# Estimates from a network trained on simulations for materials that may not exist (not simulated directly)

According to ML-DFT (r2SCAN), VRuIr4 [P-1, No. 2] has a K_0 of 345 GPa.
At the ML-DFT (r2SCAN) level, Be2TeS [P3c1, No. 158] shows a K_0 of 73 GPa.
At the ML-DFT (r2SCAN) level, Mn15NbHg3MoW6 [Cmmm, No. 65] shows a K_0 of 123 GPa.
According to ML-DFT (r2SCAN), Cu5Ni4Ga [P4/mmm, No. 123] has a K_0 of 183 GPa.
According to ML-DFT (r2SCAN), Li2MnGe [I4/mmm, No. 139] has a K_0 of 47.6 GPa.
At the ML-DFT (r2SCAN) level, Sc10Ga3Se3S4 [Pm-3m, No. 221] shows a K_0 of 87 GPa.
At the ML-r2SCAN+rVV10 level, C16H14CoN4O2Se2 [P-1, No. 2] shows a K_0 of 14.1 GPa.
At the ML-DFT (r2SCAN) level, Tc3Zn9Ga3Al [I-42m, No. 121] shows a K_0 of 130 GPa.
At the ML-DFT (r2SCAN) level, BaCuSi [Immm] shows a K_0 of 49.3 GPa.
At the ML-r2SCAN+rVV10 level, Cs12CaO7 [R-3, No. 148] shows a K_0 of 16.3 GPa.
At the ML-r2SCAN+rVV10 level, LaYTe4S2 [Amm2, No. 38] shows a K_0 of 53 GPa.
According to ML-DFT (r2SCAN), Yb2Zn17 [R-3m, No. 166] has a K_0 of 86 GPa.
At the ML-DFT (r2SCAN) level, MgPtNpO6 [P-31c, No. 163] shows a K_0 of 140 GPa.
At the ML-DFT (r2SCAN) level, NpSi3 [Pm-3m, No. 221] shows a K_0 of 114 GPa.
According to ML-r2SCAN+U, Be4Al5V3O16 [P21/m, No. 11] has a K_0 of 227 GPa.
At the ML-r2SCAN+rVV10 level, BaCuBr3 [P21/c, No. 14] shows a K_0 of 25.8 GPa.
At the ML-DFT (r2SCAN) level, Al4Cu3AgSn3Se14 [P-4m2] shows a K_0 of 53 GPa.
According to ML-DFT (r2SCAN), V3GaFe3Co16Ni9 [I4/mcm, No. 140] has a K_0 of 207 GPa.
According to ML-r2SCAN+U, LiCoO2 [R-3m, No. 166] has a K_0 of 160 GPa.
At the ML-DFT (r2SCAN) level, Ta7Mo5 [P4/mmm] shows a K_0 of 232 GPa.
According to ML-DFT (r2SCAN), MgMnNi2 [R-3m, No. 166] has a K_0 of 118 GPa.
According to ML-DFT (r2SCAN), Ti5AuSb3 [P63/mcm] has a K_0 of 127 GPa.
At the ML-DFT (r2SCAN) level, CdMg4Se5 [I-4m2] shows a K_0 of 50.1 GPa.
At the ML-r2SCAN+rVV10 level, CaSn2 [R-3m, No. 166] shows a K_0 of 42.1 GPa.
According to ML-r2SCAN+rVV10, SnSi2As4 [P-42m] has a K_0 of 55 GPa.
At the ML-DFT (r2SCAN) level, Zr2Ta3Si4 [P21/c, No. 14] shows a K_0 of 192 GPa.
According to ML-DFT (r2SCAN), NaSrGaAl2N4 [P-1, No. 2] has a K_0 of 131 GPa.
At the ML-DFT (r2SCAN) level, ScMn2Ge2 [I4/mmm] shows a K_0 of 91 GPa.
At the ML-DFT (r2SCAN) level, LaIn2Ga [P4/mmm, No. 123] shows a K_0 of 55 GPa.
At the ML-r2SCAN+rVV10 level, CsRbAl6O4N4 [P-421m] shows a K_0 of 106 GPa.
At the ML-r2SCAN+U level, Ta2Mo4O9 [P-3] shows a K_0 of 182 GPa.
At the ML-DFT (r2SCAN) level, FeNb3Se8 [P3] shows a K_0 of 27.2 GPa.